A fitted model's guesses for possibly hypothetical materials (not calculations)

1. Pb(001) on ZnTiO3(0001) (ilmenite structure): ML-r2SCAN+rVV10 (remark: this method failed a lab check) work of separation 0.61 J/m2
2. Mo(110) on O-ended PtCoO2(0001) (delafossite structure): ML-r2SCAN+rVV10 (remark: this method failed a lab check) work of separation 4.52 J/m2
3. LaAlO3 (11−20)–TiN (001) interface: ML-r2SCAN+rVV10 (remark: this method failed a lab check) work of separation 1.13 J/m2
4. Ag(001) on Sc2O3(110) (bixbyite structure): ML-r2SCAN+rVV10 (remark: this method failed a lab check) work of separation 0.85 J/m2
5. Ir(111) on MgGa2O4(001) (spinel structure): ML-r2SCAN+rVV10 (remark: this method failed a lab check) work of separation 1.03 J/m2
6. NaTaO3 (010)–In (101) interface: ML-r2SCAN+rVV10 (remark: this method failed a lab check) work of separation 0.46 J/m2
7. ReO3 (110)–Pt3Sn (111) interface: ML-r2SCAN+rVV10 (remark: this method failed a lab check) work of separation 0.58 J/m2
8. Ta2Si (112)–Al (001) interface: ML-r2SCAN+rVV10 (remark: this method failed a lab check) work of separation 3.22 J/m2
9. Sb2O3 (100)–Rh (001) interface: ML-r2SCAN+rVV10 (remark: this method failed a lab check) work of separation 1.16 J/m2
10. Ti-terminated Ti3SiC2 (0001)–Y (0001) interface: ML-r2SCAN+rVV10 (remark: this method failed a lab check) work of separation 3.15 J/m2
11. TiC (001)–Hf (0001) interface: ML-r2SCAN+rVV10 (remark: this method failed a lab check) work of separation 3.68 J/m2
12. AgMg(110) on LiF(110) (rock salt structure): ML-r2SCAN+rVV10 (remark: this method failed a lab check) work of separation 0.57 J/m2
13. MgO (001)–Ce (111) interface: ML-r2SCAN+rVV10 (remark: this method failed a lab check) work of separation 0.81 J/m2
14. Ta-terminated Ta2B (001)–Rh (001) interface: ML-r2SCAN+rVV10 (remark: this method failed a lab check) work of separation 6.35 J/m2
15. Ag(001) on Mo-ended MoC(0001) (tungsten carbide structure): ML-r2SCAN+rVV10 (remark: this method failed a lab check) work of separation 2.91 J/m2
16. OsB2 (110)–Ta (110) interface: ML-r2SCAN+rVV10 (remark: this method failed a lab check) work of separation 5.23 J/m2
17. Pt2Si (101)–Mg (0001) interface: ML-r2SCAN+rVV10 (remark: this method failed a lab check) work of separation 2.54 J/m2
18. B-terminated ReB2 (0001)–NiAl (110) interface: ML-r2SCAN+rVV10 (remark: this method failed a lab check) work of separation 2.69 J/m2
19. V-terminated V3Si (001)–Pt3Sn (111) interface: ML-r2SCAN+rVV10 (remark: this method failed a lab check) work of separation 4.17 J/m2
20. KTaO3 (110)–W (110) interface: ML-r2SCAN+rVV10 (remark: this method failed a lab check) work of separation 1.71 J/m2
21. CuAu(101) on GaN(10−10) (wurtzite structure): ML-r2SCAN+rVV10 (remark: this method failed a lab check) work of separation 1.73 J/m2
22. W2C (101)–Ru (0001) interface: ML-r2SCAN+rVV10 (remark: this method failed a lab check) work of separation 4.73 J/m2
23. ScN (001)–Pb (111) interface: ML-r2SCAN+rVV10 (remark: this method failed a lab check) work of separation 0.71 J/m2
24. CuAu(101) on La2O3(0001) (A-type sesquioxide structure): ML-r2SCAN+rVV10 (remark: this method failed a lab check) work of separation 0.91 J/m2
25. YAlO3 (010)–TiN (001) interface: ML-r2SCAN+rVV10 (remark: this method failed a lab check) work of separation 1.94 J/m2
26. rutile-structured GeO2 (100)–Sn (100) interface: ML-r2SCAN+rVV10 (remark: this method failed a lab check) work of separation 0.41 J/m2
27. W2B (101)–Ag (111) interface: ML-r2SCAN+rVV10 (remark: this method failed a lab check) work of separation 2.88 J/m2
28. SrO (110)–Ca (111) interface: ML-r2SCAN+rVV10 (remark: this method failed a lab check) work of separation 1.36 J/m2
29. Pd(001) on TiO2(110) (rutile structure): ML-r2SCAN+rVV10 (remark: this method failed a lab check) work of separation 1.23 J/m2
30. Co(0001) on N-ended Ta2N(−12−11) (ε-Fe2N structure): ML-r2SCAN+rVV10 (remark: this method failed a lab check) work of separation 3.65 J/m2
31. Sb(0001) on LiF(110) (rock salt structure): ML-r2SCAN+rVV10 (remark: this method failed a lab check) work of separation 0.23 J/m2
32. SnO2 (101)–Zn (0001) interface: ML-r2SCAN+rVV10 (remark: this method failed a lab check) work of separation 1.15 J/m2